Rough figures, taken from calculations and perturbed at random

Crystal; Symmetry; System; Method; Remark; Result
zircon, ZrSiO4; -; aluminum on the silicon site; approximate HSE06; -; position of the 0/-1 level above the VBM 1.25 eV
4H-SiC; -; As_Si-Be_Si complex; approximate HSE06; at or just beyond a band edge in HSE06; transition level above valence band (+1/0) 0.17 eV
zinc-blende GaAs; -; Cu at a Ga site paired with a V_As vacancy; approximate HSE06; -; position of the +1/-1 level above the VBM 0.94 eV
wurtzite AlN; -; B atom occupying an Al site paired with a Zr_Al substitution; approximate HSE06; -; ε(+1/0) referenced to the valence band edge 4.16 eV
monoclinic HfO2; -; W_Hf-V_Hf complex; approximate HSE06; W_Hf–v_Hf can rearrange into a lower defect; location of ε(-2/-3) above the valence band edge 4.17 eV
rutile SnO2; -; Al_Sn-Zn_Sn complex; approximate HSE06; "the host may rearrange around Al_Sn–Zn_Sn(0); the host may rearrange around Al_Sn–Zn_Sn(-1)"; position of the 0/-1 level above the VBM 1.57 eV
wurtzite GaN; P63mc; beryllium at a gallium site paired with calcium at a gallium site; approximate HSE06; the host may rearrange around Be_Ga–Ca_Ga(+1); (+1/0) level measured from the valence band maximum 0.32 eV
rhombohedral LaAlO3; R-3c; vacancy on the Al site; approximate HSE06; "the host may rearrange around v_Al(+2); the host may rearrange around v_Al(+1); a lower state of v_Al(+2) may be missing"; transition level for +2/+1 relative to the VBM 0.29 eV
β-Ga2O3; -; Si substituting for Ga beside N in place of one O atom; approximate HSE06; -; location of ε(+2/+1) above the valence band edge 1.18 eV
h-BN; P63/mmc; B on N's site next to B on N's site; approximate HSE06; -; ε(+1/0) referenced to the valence band edge 0.99 eV
Hf0.5Zr0.5O2 in hafnia's polar orthorhombic form, with Hf and Zr in alternate (001) planes; -; Al_Hf-N_O pair; approximate HSE06; -; +1/-2 thermodynamic level (from VBM) 2.44 eV
bixbyite In2O3; Ia-3; aluminum in place of one indium atom paired with magnesium at an indium site; approximate HSE06; "the host may rearrange around Al_In–Mg_In(+1); the host may rearrange around Al_In–Mg_In(+2)"; (+2/+1) level measured from the valence band maximum 0.51 eV
diamond cubic Si; Fd-3m; substitutional S on the Si sublattice beside Al on the Si site; approximate HSE06; -; ε(+1/0) referenced to the valence band edge 1.02 eV
baddeleyite (ZrO2); -; C on the O site paired with C on the O site; approximate HSE06; a level of C_O–C_O may be missing; +2/+1 level relative to the VBM 3.6 eV
hexagonal La2O3; -; N on O's site next to a vacancy of O; approximate HSE06; a level of N_O–v_O may be missing; ε(+1/0) − E_V 3.52 eV
β-Si3N4; -; Mg on Si's site next to Mg on Si's site; approximate HSE06; the host may rearrange around Mg_Si–Mg_Si(-1); -1/-2 ionization level above the VBM 1.64 eV
sapphire (Al2O3); -; Ti substituting for Al with C at a site normally held by Al as its nearest neighbour; approximate HSE06; "C_Al–Ti_Al(0) has rearranged away from the named sites; C_Al–Ti_Al(-1) has rearranged away from the named sites"; thermodynamic charge transition level (0/-1) from the valence band 5.3 eV
anatase TiO2; -; Mg_Ti-N_O complex; approximate HSE06; -; E(+2/0) − E_VBM 2.55 eV
tetragonal SrTiO3; -; Nb on Ti's site next to a vacancy of Ti; approximate HSE06; "sensitive to the host's soft mode; the perfect host can distort, which the reference lacks; the host may rearrange around Nb_Ti–v_Ti(+1); Nb_Ti–v_Ti can rearrange into a lower defect"; +1/-3 level relative to the VBM 1.7 eV
InGaZnO4; P2/m; W on In's site next to a vacancy of Zn, an ordered alloy; approximate HSE06; -; +2/+1 thermodynamic level (from VBM) 0.31 eV
zinc-blende CdTe; -; Ag occupying one Cd site immediately neighbouring the Cd monovacancy; approximate HSE06; "Ag_Cd–v_Cd(-3) is lower with its parts further apart; Ag_Cd–v_Cd can rearrange into a lower defect"; transition level above valence band (-2/-3) 1.45 eV
alpha-quartz SiO2; -; substitutional C on the O site as a nearest neighbour of an extra Na atom between lattice sites; approximate HSE06; -; position of the 0/-1 level above the VBM 4.06 eV